compound  functional  unrelaxed separation energy per unit area [J m-2]
Sn(101)–1L-MoTe2 interface  ML-r2SCAN+rVV10  0.40
ZrSiTe–1L-Bi2Se3 interface  ML-r2SCAN+rVV10  0.26
monolayer MoSSe (S side down) on VN(100)  ML-r2SCAN+rVV10  0.72
TiS2–1L-GaSe interface  ML-r2SCAN+rVV10  0.25
Ru(10-10)–1L-GaS interface  ML-r2SCAN+rVV10  1.39
WSi2(110)–1L-α-In2Se3 (tetrahedral In down) interface  ML-r2SCAN+rVV10  1.67
NiSi2(111)–1L-MoS2 interface  ML-r2SCAN+rVV10  0.37
Tl(10-10)–1L-GaS interface  ML-r2SCAN+rVV10  0.29
PdTe2–1L-HfS2 interface  ML-r2SCAN+rVV10  0.24
NiTe2–1L-BiOI interface  ML-r2SCAN+rVV10  0.24
Pb(100)–1L-Bi2Se3 interface  ML-r2SCAN+rVV10  0.41
Zn(0001)–1L-antimonene interface  ML-r2SCAN+rVV10  0.47
HfTe2–1L-GeS interface  ML-r2SCAN+rVV10  0.27
monolayer WSSe (S side down) on Ru(10-11)  ML-r2SCAN+rVV10  1.58
Y(10-10)–1L-MoS2 interface  ML-r2SCAN+rVV10  2.28
ZrSiTe–1L-BiOI interface  ML-r2SCAN+rVV10  0.22
TaN(110)–1L-PtS2 interface  ML-r2SCAN+rVV10  4.00
monolayer WS2 on ZrTe2  ML-r2SCAN+rVV10  0.27
monolayer InSe on NbN(100)  ML-r2SCAN+rVV10  1.52
monolayer Bi2Te3 on Pb(110)  ML-r2SCAN+rVV10  0.45
Ag(100)–1L-Sb2Te3 interface  ML-r2SCAN+rVV10  0.85
Nb2CS2–1L-SnSe interface  ML-r2SCAN+rVV10  0.43
Cu3Au(111)–1L-WSSe (S side down) interface  ML-r2SCAN+rVV10  0.72